Surrogate-model predictions

zinc-blende GaAs in F-43m, Cu on Ga's site next to Mg on Ga's site by surrogate HSE06 -> binding energy (positive if they attract) (Cu_Ga(-2) + Mg_Ga(-1) → Cu_Ga–Mg_Ga(-3)) -0.55 eV
gallium nitride (GaN), diffusion of the Lu_Ga-V_Ga complex, charge state -3 by ML-predicted r²SCAN -> migration barrier 2.46 eV